## La0.54Sr0.3Ti0.16O1.43 glass
ML-r2SCAN meta-GGA results
remark: a learned potential made the glass
zero-frequency dielectric constant: 21.0